Machine-learning estimates, not calculations

| Crystal | Space group | Case | Theory | Migration barrier [eV] |
|---|---|---|---|---|
| zinc-blende CdTe | F4̄3m | S interstitial migration, q=0 | ML-predicted DFT-r2SCAN | 0.57 |
| monoclinic HfO₂ | P2₁/c | Au interstitial migration, q=+2 | surrogate DFT-HSE06 | 3.28 |
| β-Ga₂O₃ | C2/m | vacancy-mediated Mo diffusion on the Ga sublattice, q=-2 | surrogate DFT-HSE06 | 2.64 |
| TaC | Fm-3m | Mo migration by the vacancy mechanism, rock-salt, on Ta's site, paired with a vacancy of Ta | ML-estimated DFT-r2SCAN | 4.83 |
| ZnSe | F-43m | Si migration by the interstitial mechanism, zinc-blende, charge +4 | surrogate DFT-HSE06 | 1.91 |
| θ-Al₂O₃ | C2/m | vacancy-mediated Mn diffusion on the Al sublattice, q=-3 | ML-predicted DFT-HSE06 | 2.56 |
| NiSi | Pnma | C migration by the vacancy mechanism, orthorhombic, on Si's site, paired with a vacancy of Si | ML-estimated DFT-r2SCAN | 1.75 |
| rhombohedral YOF | R3̄m | vanadium interstitial migration, q=0 | surrogate DFT-r2SCAN | 1.87 |